Surrogate-model predictions

Ga (001) [Cmce] with a Zr (0001) [P6_3/mmc] overlayer by ML-estimated r²SCAN+rVV10 -> ideal work of separation 3.2 J/m2
R-3m PtCoO2(0001) on F-43m ZnSe(100) by ML-estimated r²SCAN+rVV10 (remark: this method failed a lab check: work of separation) -> ideal work of separation 2.9 J/m2
B6P (10-11) [R-3m] with a TiN (100) [Fm-3m] overlayer by ML-estimated r²SCAN+rVV10 (remark: this method failed a lab check: work of separation) -> ideal work of separation 1.8 J/m2
Ti3AlC2 (0001) [P6_3/mmc] with a MoP2 (010) [Cmc2_1] overlayer by ML-estimated r²SCAN+rVV10 -> ideal work of separation 3.7 J/m2
Pnma PbBi2S4(001) on P4/nmm LaCuOS(001) by ML-estimated r²SCAN+rVV10 -> ideal work of separation 1.1 J/m2
CdS (10-10) [P6_3mc] with a ZrN (100) [Fm-3m] overlayer by ML-estimated r²SCAN+rVV10 (remark: this method failed a lab check: work of separation) -> ideal work of separation 1.1 J/m2
Bi2O2Se (103) [I4/mmm] with an YPd3 (100) [Pm-3m] overlayer by ML-estimated r²SCAN+rVV10 (remark: this method failed a lab check: work of separation) -> ideal work of separation 2.1 J/m2
AgSbF6 (100) [Ia-3] with a BaNb4O6 (001) [P4/mmm] overlayer by ML-estimated r²SCAN+rVV10 (remark: this method failed a lab check: work of separation) -> ideal work of separation 1.6 J/m2
Si2N2O (010) [Cmc2_1] with a CuS (0001) [P6_3/mmc] overlayer by ML-estimated r²SCAN+rVV10 (remark: this method failed a lab check: work of separation) -> ideal work of separation 1 J/m2
ZrO2 (100) [Pca2_1] with a WSi2 (001) [I4/mmm] overlayer by ML-estimated r²SCAN+rVV10 (remark: this method failed a lab check: work of separation) -> ideal work of separation 1.9 J/m2
SeO2 (100) [P4_2/mbc] with a CaZnF4 (001) [I4_1/a] overlayer by ML-estimated r²SCAN+rVV10 -> ideal work of separation 0.5 J/m2
ZnSe (100) [F-43m] with a Ba2CaWO6 (001) [I4/m] overlayer by ML-estimated r²SCAN+rVV10 -> ideal work of separation 1.3 J/m2
AlGaN2 (100) [Pmc2_1] [wurtzite (11-20)] with a Zr2N2S (0001) [P6_3/mmc] overlayer by ML-estimated r²SCAN+rVV10 -> ideal work of separation 2.1 J/m2
SiC (110) (zinc blende structure) covered by CuAu (101) by ML-estimated r²SCAN+rVV10 (remark: this method failed its lab check) -> ideal work of separation 2.5 J/m2
P4/mmm MnIr(101) on I41md NbAs(101) by ML-estimated r²SCAN+rVV10 -> ideal work of separation 3.2 J/m2
Fm-3m Ir2P(111) on Fd-3m Si(111) by ML-estimated r²SCAN+rVV10 (remark: this method failed a lab check: work of separation) -> ideal work of separation 3.5 J/m2
Pnma Nb2C(011) on Fd-3m Ti2C(111) by ML-estimated r²SCAN+rVV10 -> ideal work of separation 4.1 J/m2
Pm-3m TmAu(100) on P42/mnm MoO2(001) by ML-estimated r²SCAN+rVV10 -> ideal work of separation 3.6 J/m2
Ti5Si3 (10-10) [P6_3/mcm] with a V8N (100) [P4_2/mnm] overlayer by ML-estimated r²SCAN+rVV10 -> ideal work of separation 5.4 J/m2
Ti-ended Ti2SnC (0001) (211 MAX type) covered by Ni (111) by ML-estimated r²SCAN+rVV10 (remark: this method has passed no lab check, and failed one on pairs that react) -> ideal work of separation 5.3 J/m2
Ca (100) [Fm-3m] with a NbAs (103) [I4_1md] overlayer by ML-estimated r²SCAN+rVV10 -> ideal work of separation 1.9 J/m2
Pm-3m TmTl(110) on R-3c LaCuO3(10-14) by ML-estimated r²SCAN+rVV10 -> ideal work of separation 4.3 J/m2
Al2O3 (01-12) [R-3c] with a Mo3Ga (100) [Pm-3n] overlayer by ML-estimated r²SCAN+rVV10 (remark: this method failed a lab check: work of separation) -> ideal work of separation 2 J/m2
MgAl2C2 (0001) [P-3m1] with a NbN (10-10) [P-6m2] overlayer by ML-estimated r²SCAN+rVV10 (remark: this method failed a lab check: work of separation) -> ideal work of separation 1.8 J/m2
NiSi3P4 (100) [I-42m] with a Rb2TeCl6 (100) [Fm-3m] overlayer by ML-estimated r²SCAN+rVV10 -> ideal work of separation 0.4 J/m2
Ti (0001) [P6_3/mmc] with a Ti2C (100) [Fd-3m] overlayer by ML-estimated r²SCAN+rVV10 -> ideal work of separation 3.8 J/m2
CdSe (110) [F-43m] with a Pd3S (001) [Cmcm] overlayer by ML-estimated r²SCAN+rVV10 (remark: this method failed a lab check: work of separation) -> ideal work of separation 1.3 J/m2
TiSi2 (021) [Cmcm] with a Ni3N (10-11) [P6_322] overlayer by ML-estimated r²SCAN+rVV10 -> ideal work of separation 4.2 J/m2
BaGeO3 (001) [P2_12_12_1] with a Mg2PN3 (100) [Cmc2_1] overlayer by ML-estimated r²SCAN+rVV10 -> ideal work of separation 1.2 J/m2
Pm-3m HoRh(100) on Pnma CaH2(100) by ML-estimated r²SCAN+rVV10 (remark: this method failed a lab check: work of separation) -> ideal work of separation 2.2 J/m2
Ag (111) [Fm-3m] with a HfIr3 (111) [Pm-3m] overlayer by ML-estimated r²SCAN+rVV10 -> ideal work of separation 3.4 J/m2
HfSi2 (021) [Cmcm] with a LaZn (110) [Pm-3m] overlayer by ML-estimated r²SCAN+rVV10 -> ideal work of separation 2.6 J/m2